Compound	Symmetry	System	Functional	Remark	Result
Ca2Ga2Se2S3	Pbca	-	ML-r2SCAN	-	total (electronic + ionic) dielectric constant 12.5
CoYS3	#62	antisite sulfur on the yttrium sublattice, defect formation energy minimized over growth conditions	ML-r2SCAN+rVV10 with HSE06 band edges	further charges may be stable	defect formation energy at mid-gap 2.04 eV
B4Nb2SbVO12	#5	-	ML-r2SCAN	-	predicted bandgap 0.38 eV
Ru2IrGa	Fm-3m	(110) surface	ML-RPBE	-	RPBE adsorption energy of OH 0.14 eV
amorphous tantalum silicon titanium oxide (Ta0.51Si0.41Ti0.08O2.255)	-	-	ML-r2SCAN+rVV10	a learned potential made the glass	mass density 5.11 g/cm³
Pa4Ag2SrO12	#125	-	ML-r2SCAN	without LO-TO splitting	highest optical phonon frequency at Γ 717 cm^-1
Al0.5625Ga0.4375As0.6875P0.3125/GaAs heterojunction, coherently strained to (001)-oriented Al0.3125Ga0.6875P	-	-	ML-HSE06+SOC	this method failed a lab check	conduction band offset E_c(GaAs) − E_c(Al0.5625Ga0.4375As0.6875P0.3125) 0.22 eV
cubic Ta(110) contact on orthorhombic MgB7(011)	-	-	ML-r2SCAN+rVV10 with HSE06 band edges	this method failed a lab check	electron barrier height 0.85 eV
ScEr7Na24Br32F16	#2	-	ML-r2SCAN+rVV10	4f levels left out	predicted bandgap 4.33 eV
Pd2SrSi2(105) slab	#139	-	ML-r2SCAN	-	electron work function 3.18 eV
CoPrO3	#62	-	ML-r2SCAN, quasi-harmonic to first order	-	r²SCAN orientation-averaged coefficient of linear thermal expansion at 300 K 8.5 ×10⁻⁶ K⁻¹
C10H9ClAs2O4	#4	-	ML-r2SCAN+rVV10	-	effective hole mass 7.0 m_e
ZrY2BaO6	#146	vacancy on the yttrium sublattice, defect formation energy minimized over growth conditions	ML-r2SCAN with HSE06 band edges	further charges may be stable	defect formation energy at mid-gap 0.70 eV
Ti2AlN on O-terminated diamond(001)	-	-	ML-r2SCAN	-	interface energy -6.66 J m⁻²
amorphous Si50Y42V8 oxynitride with 15% N	-	-	ML-HSE06	a learned potential made the glass	predicted bandgap energy with band tails included 4.10 eV
Na4K3CsFr4Sb4	#15	-	ML-r2SCAN+rVV10	-	effective hole mass 2.14 m_e